Machine-learning estimates, not calculations

[surrogate r²SCAN] silicon, diffusion of interstitial Ba, +2 charge state: migration barrier = 1.25 eV